Estimates from a network trained on simulations for possibly hypothetical materials (not calculations):

orthorhombic Na6Sr3Nb2O11 in Cccm, no. 66, temp. 300 K; ML-r²SCAN; specific-heat-weighted anharmonic phonon linewidth in percent of frequency 3.8
tetragonal CuGa3P2Te2 in P-4m2, no. 115, temp. 300 K; ML-r²SCAN; specific-heat-weighted anharmonic phonon linewidth in percent of frequency 0.7